These calculated values have been blurred a little, so none is exact

* ferroelectric orthorhombic HfO2, Sr atom occupying a Hf site paired with a H atom at an interstitial site: approximate HSE06 (remark: the host may rearrange around Sr_Hf–H_i(+2); the host may rearrange around Sr_Hf–H_i(+1)) +2/+1 thermodynamic level (from VBM) 0.6 eV
* zircon, ZrSiO4, O vacancy: approximate HSE06 energy of the -1/-2 transition above the valence band top 6.07 eV
* α-Al2O3 (R-3c), nearest-neighbor pair of Ca replacing an Al atom and C substituting for O: approximate HSE06 (remark: the host may rearrange around C_O–Ca_Al(+2)) ε(+2/+1) referenced to the valence band edge 2.35 eV
* bulk hexagonal BN, Be-on-B substitution in the first coordination shell of the B vacancy: approximate HSE06 (remark: Be_B–v_B(-3) may not be converged; Be_B–v_B(-4) may not be converged; Be_B–v_B can rearrange into a lower defect) -3/-4 thermodynamic level (from VBM) 5.01 eV